Machine-learning estimates for materials that may not exist (not simulated directly).

[ML-r2SCAN+rVV10] Hf(101̄0)/monolayer PtTe₂ contact: ideal work of separation (unrelaxed) = 2.96 J/m^2